At the ML-r2SCAN meta-GGA level, CaGe₂N₄Zn [I-4] shows an εs of 13. At the ML-r2SCAN meta-GGA level, BaCO₉Te₃ [Pnma] shows an εs of 18. According to ML-r2SCAN+U and HSE06, FeO₇SbZn₃ [I4mm] has an εs of 15. According to ML-r2SCAN+U and HSE06, Mg₃O₃₆PbV₁₆ [I4] has an εs of 14. According to ML-r2SCAN and HSE06, Ag₂F₈Ti [C2/m] has an εs of 10. At the ML-r2SCAN meta-GGA level, Ag₂NaS₃SbTe [Cc] shows an εs of 11. At the ML-r2SCANh level, O₆Sr₃Te [R-3] shows an εs of 9. At the ML-r2SCAN+U, with PBEsol+U's ε∞ level, Be₁₅NiSe₁₆ [P-4m2] shows an εs of 9. According to ML-r2SCAN+U and HSE06, KCuO2 [I41/amd] has an εs of 6.1. At the ML-r2SCAN and HSE06 level, AsHMnSr [P4/nmm] shows an εs of 14. At the ML-r2SCAN meta-GGA level, GaLiSe₂ [P3m1] shows an εs of 11. At the ML-r2SCAN meta-GGA level, AsNaNiO₄ [Pnma] shows an εs of 7. At the ML-r2SCAN meta-GGA level, AsCe₃N₃ [R-3] shows an εs of 38. According to ML-r2SCAN and HSE06, Lu₂MoO₆ [P2₁2₁2₁] has an εs of 19. According to ML-r2SCAN+U and HSE06, BaCuF5 [Immm] has an εs of 9. At the ML-r2SCAN and r2SCAN+rVV10 level, MnS₈Zr₃ [R-3m] shows an εs of 30. According to ML-r2SCAN+U and HSE06, As₃IrMnO₁₂Zn [Cc] has an εs of 11. According to ML-HSE06 hybrid DFT, O₄TiZn₂ [Pnma] has an εs of 7. According to ML-r2SCAN+U and HSE06, H₂N₂Na₂Ni₃O₁₀ [C2/m] has an εs of 7. According to ML-r2SCAN and HSE06, Ba₂O₈Pd₃ [R-3m] has an εs of 11. At the ML-r2SCAN and r2SCAN+rVV10 level, Na₄Se₄Sn [P-42₁c] shows an εs of 8. At the ML-r2SCAN+U and HSE06 level, As₂Fe₃O₁₂P [Pna2₁] shows an εs of 8. At the ML-r2SCAN and r2SCAN+rVV10 level, HgS₂Tl₂ [I4/mmm] shows an εs of 24. At the ML-r2SCAN and r2SCAN+rVV10 level, P₂Se₆Sr₂ [P2₁/c] shows an εs of 9. According to ML-r2SCAN and r2SCAN+rVV10, Ag₂Ba₂Se₅Zr [C2/m] has an εs of 38. According to ML-r2SCAN meta-GGA, GaLiO₈W₂ [P2/c] has an εs of 17. At the ML-r2SCANh level, Ca2TmSbO6 [C2/c] shows an εs of 17. At the ML-r2SCAN and r2SCAN+rVV10 level, Cs₂In₂SeTe₃ [C2] shows an εs of 9. At the ML-r2SCANh level, Al₂Cd₃Se₆ [R3] shows an εs of 9. At the ML-r2SCAN meta-GGA level, BO₈TcTe [C222₁] shows an εs of 7. According to ML-r2SCAN+U and HSE06, CrGa₂O₆V [R3] has an εs of 15. At the ML-r2SCAN meta-GGA level, Hf₂HgO₁₆Ta₂Zr₃ [P1] shows an εs of 32.